Estimates, from a fitted model

compound | ML-estimated elastic constant C12 [gigapascals]
ClI₆LiP₂: 10
YFeAl intermetallic: 51
Pr2MnO4: 110
lithium silver bismuth bromide Li₂AgBiBr₆: 20
cadmium mercury telluride Cd₂Hg₉Te₁₁: 37
La₂Mn₃Si₃O₁₂: 90
In0.98Ni0.02: 33
CrO (chromium(II) oxide) [#225]: 110
AlISe: 7.1
cerium ruthenium phosphide CeRu₂P₂: 100
hafnium technetium tungsten oxide Hf₃Tc₂W₆O₂₈: 79
yttrium cobalt oxide Y₁.₉₄Co₀.₀₆O₃: 100
YCu₆Si₅Ga: 78
PbI₄ (lead(IV) iodide) [#215]: 9
TmCo2P2C: 100
LiBI₃Br: 5.3